Surrogate-model predictions

gallium arsenide, defect pair of a strontium-on-gallium substitution and an arsenic vacancy defect by surrogate hybrid DFT (HSE06) -> binding energy (positive if they attract) (between neutral defects) 2.39 eV